Neither calculated nor measured, every value below is a machine-learned model's estimate of what the named method would find. Some random noise has been added.

With exchange and correlation described by ML-r2SCAN+rVV10, the work of separation (relaxed, with the impurity staying on whichever surface gives the lower energy) for W(110) deposited over 0.61 ML of boron on TiSi-terminated Mn5Si3-structured Ti₅Si₃(101̄1) (remark: this method has passed no lab check, and failed one on pairs that react) is 4.9 J/m^2.
Applied to an interface holding 2.0 atoms of nitrogen per square nanometre between Ni(111) and Al₂O₃(100) (β-gallia type) (remark: not checked against measurements), ML-r2SCAN gives the film-substrate work of separation (including relaxation, with the impurity remaining on the surface where it is more stable) as 0.2 J/m^2.
In the ML-r2SCAN description of Hf-terminated orthorhombic perovskite-structured SrHfO₃(010) coated with Ni(111), with silicon at 0.30 monolayer coverage at the boundary (remark: not checked against measurements), the relaxed separation energy per unit area is about 1.0 J/m^2.
Checked the ML-r2SCAN bulk-to-interface segregation energy for a substitutional tin atom at the buried interface of Hf₅Si₃-covered Ge(111) (remark: an idealized interface) and got -0.2 eV.
